compound  space group  theory  remark  result
C₂₆H₂₄CoP₁₀O₄S₄  P1̄  ML-r2SCAN+rVV10 shifted to the HSE06 gap  -  direct optical absorption coefficient α at λ = 589 nm 0.0 per μm
RbIn₅Se₈  C2/m  ML-r2SCAN shifted to the HSE06 gap  -  direct absorption onset at α = 1 μm⁻¹ 1.83 eV
CaAl₂/AlN(0001) metal-semiconductor junction  -  ML-r2SCAN with HSE06 band edges  this method failed a lab check  Φ_Bp 3.32 eV
TiSiZn₂  Pm  ML-r2SCAN meta-GGA  -  elastic modulus c44 70.9 GPa